| crystal | space group | theory | static dielectric constant κ |
|---|---|---|---|
| aluminum titanate (Al$_2$TiO$_5$) | Cmc2$_1$, No. 36 | ML-r²SCANh | 14.3 |
| KRbRe2O8 | Pmn21 | ML-r²SCAN | 5.34 |
| radium iron oxide (RaFeO$_2$) | P4/mmm, No. 123 | ML-r²SCAN+U and HSE06 | 17.7 |
| lithium manganese vanadium oxide (LiMnVO$_4$) | P4$_1$22, No. 91 | ML-r²SCAN+U and HSE06 | 14.5 |
| tantalum niobium silver sulfide (TaNb$_3$Ag$_{12}$S$_{16}$) | P$\bar{3}$m1, No. 164 | ML-r²SCAN and r²SCAN+rVV10 | 7.6 |
| SnMg$_2$(HPO$_3$)$_3$ | Cm, No. 8 | ML-r²SCAN+U and HSE06 | 7.6 |
| cadmium beryllium telluride (CdBeTe$_2$) | I$\bar{4}$2d, No. 122 | ML-r²SCAN and r²SCAN+rVV10 | 9.9 |
| Nd2Pt2O7 | Fd-3m | ML-r²SCANh | 14.0 |
| AgCd3BiS5 | P1 | ML-r²SCAN | 12.8 |
| BaNi2Sn2O7 | I4/mmm | ML-r²SCAN+U and HSE06 | 16.6 |
| barium iridium oxide (Ba$_4$IrO$_6$) | R$\bar{3}$c, No. 167 | ML-r²SCAN | 19.3 |
| Mg$_3$O$_2$S | Pmmn, No. 59 | ML-r²SCANh | 13.1 |
| RbGdTa$_2$Si$_3$O$_{13}$ | Imma, No. 74 | ML-r²SCAN | 13.0 |
| yttrium magnesium scandium sulfide (YMgScS$_4$) | P2$_1$, No. 4 | ML-HSEsol | 15.8 |
| barium strontium molybdenum oxide (BaSrMo$_2$O$_8$) | Cmmm, No. 65 | ML-r²SCAN | 9.8 |
| Li$_2$BeGeO$_4$ | Pc, No. 7 | ML-HSE | 6.46 |
| yttrium manganese tin sulfide (Y$_6$MnSn$_2$S$_{14}$) | P3, No. 143 | ML-r²SCAN and PBEsol+U | 18.2 |
| potassium cerium vanadium oxide (KCeVO$_5$) | C2/c, No. 15 | ML-HSEsol | 15.8 |
| zirconium ruthenium oxide (Zr$_2$RuO$_6$) | P4$_2$/mnm, No. 136 | ML-r²SCAN, with HSE06's ε∞ | 35.1 |
| PbSi3O7 | Cm | ML-HSE | 9.1 |
| V3OF11 | P1 | ML-r²SCAN+U | 6.7 |
| Rb$_4$MgNiC$_4$O$_{12}$ | P4$_3$2$_1$2, No. 96 | ML-r²SCAN | 6.44 |
| Ca$_4$SSe$_3$ | P2/c, No. 13 | ML-r²SCAN and r²SCAN+rVV10 | 11.0 |
| RuNbO3N | P21 | ML-HSE | 29.0 |
| Hf$_5$Ag$_6$Sn$_2$Se$_9$S$_6$ | Cmc2$_1$, No. 36 | ML-r²SCAN+rVV10 | 19.8 |
| thorium tantalum oxide (Th$_2$Ta$_6$O$_{19}$) | P6$_3$/mcm, No. 193 | ML-r²SCAN | 33.2 |
| C$_7$H$_{16}$N$_2$O$_9$ | P2$_1$2$_1$2, No. 18 | ML-r²SCAN | 4.44 |
| Fe$_3$Ge$_2$O$_8$ | P2$_1$/c, No. 14 | ML-r²SCAN+U+rVV10, with HSE06's ε∞ | 11.9 |
| Ge$_4$SiS$_6$ | Cc, No. 9 | ML-r²SCAN+rVV10 and HSE06 | 12.8 |
| GaH$_3$Rh$_2$O$_6$ | P$\bar{1}$, No. 2 | ML-r²SCAN+U and HSE06 | 9.2 |
| K$_3$Tb(PO$_4$)$_2$ | P$\bar{3}$m1, No. 164 | ML-r²SCAN | 10.6 |
| Li4CdP2 | R-3m | ML-r²SCAN and r²SCAN+rVV10 | 12.8 |